Estimates, from a fitted model

Columns: ML-estimated bandgap [eV]; ML-estimated thermal conductivity [W m⁻¹ K⁻¹]; ML-estimated Debye characteristic temperature [kelvin]; ML-estimated electronic dielectric constant; ML-estimated modulus of rigidity [GPa]
rhombohedral GdAl3B3.88Bi0.12O12 [R32] | 6.47 6.5 680 3.08 88
Rb0.3BaNa1.7SnS4 | 3.15 1.08 230 4.27 15.2
In2Fe0.3Co0.7Se4 | 1.13 1.59 200 7.9 18.1
K2.97Na0.03B6ClO10 | 6.89 2.34 500 2.31 32.6
Cu0.4Ag1.6FePSe4 | 1.46 0.77 200 8.5 16.8
ClGaO | 5.08 6.4 280 3.12 21.2
Cu2GeSe2.17S0.83 | 1.13 1.30 260 11.2 26.2
As1.92Gd0.08O5 | 4.14 5.8 430 3.16 43.7
AgCs2F14IPt3 | 1.65 0.76 160 3.04 10.9
Li6.55PS4.2O1.05Cl0.45 | 4.29 1.50 410 3.58 21.8
Rb3FeF0.06O2.94 | 2.47 1.15 230 3.12 13.8
AsB3 | 2.81 46.5 740 8.0 124
MnO9Te3Tl2 | 2.72 1.05 240 4.79 27.8
I6K4Pb | 3.23 0.419 120 3.62 6.0
CdCr1.7Sc0.3S4 [Fd-3m] | 1.58 3.40 310 7.2 32.0
In7Na2P4S22Tl | 2.70 0.87 230 5.5 15.6
Sr0.1Li0.9GaO2 | 5.16 6.7 510 3.03 48.2
Ta2PtSe6.25S0.75 | 0.63 3.80 200 16.2 24.9
Hg3Se2Br0.1Cl1.9 | 2.49 0.313 120 5.4 9.8
KLaS3 | 2.69 1.37 240 4.85 17.1
K3In3Sn3Pb2O16 | 2.60 3.36 390 3.95 59
Ge2S5Sc2 | 1.63 1.90 320 8.3 29.0
Cs2AgBi0.71Sb0.29Br6 [Fm-3m] | 2.14 0.342 140 4.86 8.9
HgTe4TiTl2 | 0.52 0.378 120 13.3 10.7
Ga0.69B0.31N | 4.12 20.3 730 4.86 139
AsCsK2 | 0.90 0.63 160 6.4 7.1
VYb0.96Ho0.04O3 | 1.58 4.84 470 5.2 85
Ga2Se2.1S0.9 | 2.46 1.76 250 6.2 22.9
AgBa4Ga5Se12 | 2.13 0.62 200 5.7 18.8
Ba0.9Sr0.1S3 | 2.58 1.20 250 5.3 21.0
Ga1.8Y0.2MgSe4 | 2.68 1.73 230 5.8 19.0
monoclinic Ge2Hg3Rb2Se8 [C2] | 2.04 0.403 140 6.0 10.6